Values estimated by a neural network for materials that may not exist.

In0.625Al0.375As0.75Sb0.25–GaAs1−xSbx (x = 0.9375) heterointerface, pseudomorphic on ZnTe(001); ML-HSE06 with spin–orbit coupling (remark: this method failed a lab check); ΔEv (In0.625Al0.375As0.75Sb0.25 relative to GaAs0.0625Sb0.9375) -0.5 eV
CdAl4As4Se in R3m, No. 160, F_Se; ML-r2SCAN with HSE06 band edges (remark: further charges may be stable); acceptor ionization energy (0/-1) 1.1 eV
Zn (0001)/WO3 (001) stack; ML-r2SCAN+rVV10 with HSE06 band edges; electron injection barrier 0.3 eV
CaCo on amorphous ZrO2; ML-r2SCAN (remark: a learned potential made the glass); unrelaxed Wad 2.8 J/m2
BaSr2GaO4F in I4/mcm, V on Ga's site; ML-HSE06 (remark: further charges may be stable); acceptor ionization energy (0/-1) 5.1 eV
NaBiO2 in P6_3/mmc, No. 194; ML-r2SCANh (remark: without LO-TO splitting); ω_max(Γ) 491 cm-1
Al2HfO5 in Pbam, No. 55; ML-r2SCANh (remark: without LO-TO splitting); ω_max(Γ) 881 cm-1
Ni (001)/TiSi (210) stack; ML-r2SCAN+rVV10 (remark: this method failed a lab check); interfacial cleavage energy 4.3 J/m2